Machine-learning estimates for real and hypothetical materials:

formula; symmetry; case; theory; remark; result
B4S3; Pnnm; -; ML-evGW0; -; estimated band gap 3.03 eV
TiNi2(311) surface; No. 227; -; ML-DFT (r2SCAN); -; electron work function 4.26 eV
YAg (110)/lead zirconate (001) contact; -; -; ML-r2SCAN+rVV10 with HSE06 band edges; this method failed a lab check; Schottky barrier height for electrons 0.12 eV
Ca2ZrN; No. 71; -; ML-DFT (r2SCAN); -; bare plasma frequency ωpl 2.97 eV
CuHg2RhS4; No. 82; -; ML-r2SCAN, quasi-harmonic to first order; -; r²SCAN orientation-averaged coefficient of linear thermal expansion at 300 K 6.9 ppm/°C
Y2Cu3Ag; No. 25; -; ML-DFT (r2SCAN); -; estimated band gap 0.00 eV
SiAs2O7; No. 5; -; ML-r2SCAN, quasi-harmonic to first order; -; r²SCAN orientation-averaged coefficient of linear thermal expansion at 300 K 4.8 ppm/°C
amorphous La2O3-TeO2-Nb2O5 (34.9 mol% La2O3 and 20.2 mol% Nb2O5, balance TeO2); -; -; ML-r2SCAN+rVV10; a learned potential made the glass; elastic modulus (E) 61 GPa
HfTaTi2NbAl5; R3; neutral Al vacancy, Al-rich; ML-DFT (r2SCAN); -; ΔEf 2.74 eV
K4ThPu3Se8; No. 166; -; ML-hybrid DFT (HSE06); -; estimated band gap 0.00 eV
NbRh; P4/mmm; (201) surface; ML-DFT-PBEsol; -; electron work function 4.28 eV
amorphous Si0.46Sr0.38Al0.16O1.14N0.27; -; -; an ML model of a learned potential; -; mass density (ρ) 3.45 g/cm³
CuPd (110)–tungsten disilicide (110) interface; -; -; ML-r2SCAN+rVV10; this method failed a lab check; reversible work per unit area to separate the interface into two free surfaces 3.90 J/m²
Al; P63/mmc; dilute Ge solute; ML-DFT (r2SCAN); -; enthalpy of solution from the pure element 0.69 eV
MnSnSiO5; No. 58; -; ML-r2SCAN+U; -; E_form -2.36 eV atom⁻¹
a-Si0.6Mg0.4O1.6/single-layer tungsten disulfide; -; -; ML-r2SCAN with hybrid band edges; "a learned potential made the glass; this method failed a lab check"; electron tunneling barrier 2.54 eV
Ca3SnO4; No. 123; -; ML-r2SCANh; -; estimated band gap 1.13 eV
CaGe3O8; No. 15; -; ML-r2SCAN+U; -; conduction-band effective mass 0.69 m0
single-layer gallium selenide on a silver (100) electrode; -; -; ML-r2SCAN+rVV10 with HSE06 band edges; this method failed a lab check; Schottky barrier height for electrons 0.60 eV
Mn3PtTe8(0001) surface; No. 166; -; ML-RPBE; -; E_ads(N) from RPBE 2.01 eV
copper niobium selenide (110) grown on thallium antimony telluride (10-11); -; -; ML-r2SCAN+rVV10; this method failed a lab check; work per unit area to separate the interface into two free surfaces 0.60 J/m²
BiScO3; P21/m; -; ML-r2SCAN+D4; -; mean κ_lat at 300 K with no phonon–isotope scattering (r2SCAN phonon BTE) 5.2 W m⁻¹ K⁻¹
Tl2MoO6; No. 150; -; ML-hybrid DFT (HSE06); -; electronic part of the relative permittivity (εel) 6.06
InGaAs (In content 75%)–In0.5625Al0.4375As0.5Sb0.5 heterointerface, coherently strained to (001)-oriented InP; -; -; ML-HSE06+SOC; this method failed a lab check; valence band step from In0.5625Al0.4375As0.5Sb0.5 to In0.75Ga0.25As -0.34 eV